Estimates from a network trained on simulations (not simulated directly).

| formula | symmetry | system | method | migration barrier [eV] |
|---|---|---|---|---|
| SrCu6Se3O13 | Pmn21 | vacancy-mediated O self-diffusion, ion charge: -2, path: the easiest | ML-r2SCAN on a learned potential's paths | 0.64 |
| MgB10Pb8O26 | P-1 | interstitial Mg (Mg_{i}) diffusion, ion charge: 2, path: the easiest | ML-HSE06 on a learned potential's paths | 0.91 |
| ordered Zn0.125Cd0.875Te0.75S0.25 | F-43m | interstitial Cd (Cd_{i}) diffusion, ion charge: 2, path: the easiest | ML-HSE06 on a learned potential's paths | 0.53 |
| BeCd3Te4 | P-43m | Cd migration by the interstitial mechanism, charge: 2, path: the easiest | ML-r2SCAN+rVV10 on a learned potential's paths | 0.40 |
| wurtz-stannite copper zinc silicon sulfide | - | interstitial Cu (Cu_{i}) diffusion, ion charge: 1, path: the easiest | ML-HSE06 on a learned potential's paths | 0.17 |
| Ti6SiAs2 | P-62m | interstitial Ti (Ti_{i}) diffusion, path: the easiest | ML-r2SCAN on a learned potential's paths | 0.57 |
| Hf3O | R-3c | vacancy-mediated O self-diffusion, path: the easiest | ML-r2SCAN on a learned potential's paths | 2.41 |
| SrCuGe4O10 | P4/ncc | vacancy-mediated Sr self-diffusion, ion charge: 2, path: the easiest | ML-r2SCAN on a learned potential's paths | 2.96 |
| TiNbSi5 | Pmma | vacancy-mediated Si self-diffusion, path: the easiest | ML-r2SCAN on a learned potential's paths | 0.45 |
| Al4Sb3N | P-43m | vacancy-mediated Al self-diffusion, ion charge: 3, path: the easiest | ML-r2SCAN+rVV10 on a learned potential's paths | 1.30 |
| Zn3(AlS3)(PS4) | Cm | vacancy-mediated Zn self-diffusion, ion charge: 2, path: the easiest | ML-HSE06 on a learned potential's paths | 0.90 |
| Rh2RuO6 | P42/mnm | vacancy-mediated O self-diffusion, path: the easiest | ML-r2SCAN on a learned potential's paths | 2.13 |